Output of a DFT surrogate:

When MoB(001)/Si₂N₂O(110) is calculated with ML-r2SCAN+rVV10 with HSE06 band edges (remark: this method failed a lab check), the Ec − EF at the interface is 4.00 eV.
When Ag(110)/CaI₂(0001) is calculated with ML-r2SCAN+rVV10 with HSE06 band edges (remark: this method failed a lab check), the Ec − EF at the interface is 0.89 eV.
When NbP(001)/ZrSiO₄(001) (I4₁/a) is calculated with ML-r2SCAN+rVV10 with HSE06 band edges (remark: this method failed a lab check), the Ec − EF at the interface is 1.43 eV.
When Ru₅Si₃(010)/YF₃(010) is calculated with ML-r2SCAN+rVV10 with HSE06 band edges (remark: this method failed a lab check), the Ec − EF at the interface is 3.66 eV.
We ran ML-r2SCAN+rVV10 with HSE06 band edges on HfN(100)/FeP₂(010) (remark: this method failed a lab check) and found that its Ec − EF at the interface is 0.44 eV.
When P21/m ZrTe3(001) on P63/mmc GaS(0001) is calculated with ML-r2SCAN+rVV10 with HSE06 band edges (remark: this method failed a lab check), the Ec − EF at the interface is 1.24 eV.
We ran ML-r2SCAN+rVV10 with HSE06 band edges on Ti₂N(210)/CuScO₂(10-10) (remark: this method failed a lab check) and found that its Ec − EF at the interface is 1.42 eV.
When CoPt(001)/ZnIn₂Te₄(001), fit 2 is calculated with ML-r2SCAN+rVV10 with HSE06 band edges (remark: this method failed a lab check), the Ec − EF at the interface is 0.78 eV.
When Ti(0001)/ScAl₃C₃(0001) is calculated with ML-r2SCAN+rVV10 with HSE06 band edges (remark: this method failed a lab check), the Ec − EF at the interface is 0.44 eV.
When Co₂Al₉(101)/BiOCl(001) is calculated with ML-r2SCAN+rVV10 with HSE06 band edges (remark: this method failed a lab check), the Ec − EF at the interface is -0.35 eV.
When ScB₂(0001)/triclinic HfZrO₄(110) [baddeleyite (110)] is calculated with ML-r2SCAN+rVV10 with HSE06 band edges (remark: this method failed a lab check), the Ec − EF at the interface is 0.72 eV.
We ran ML-r2SCAN+rVV10 with HSE06 band edges on Bi₂Ir₂O₇(100)/cubic GaN(100) (remark: this method failed a lab check) and found that its Ec − EF at the interface is 1.34 eV.
When Pm-3m CoAl(110) on Cmc21 ZrGeTe4(010) is calculated with ML-r2SCAN+rVV10 with HSE06 band edges (remark: this method failed a lab check), the Ec − EF at the interface is 0.34 eV.
When ScPt₃(100)/rhombohedral Al₂O₃(01-12) is calculated with ML-r2SCAN+rVV10 with HSE06 band edges (remark: this method failed a lab check), the Ec − EF at the interface is 4.16 eV.
We ran ML-r2SCAN+rVV10 with HSE06 band edges on Ti₃SiC₂(0001)/BAs(110) (remark: this method failed a lab check) and found that its Ec − EF at the interface is 1.21 eV.
We ran ML-r2SCAN+rVV10 with HSE06 band edges on Cmcm ZrSi2(001) on P63/mmc Na3P(0001) (remark: this method failed a lab check) and found that its Ec − EF at the interface is 0.23 eV.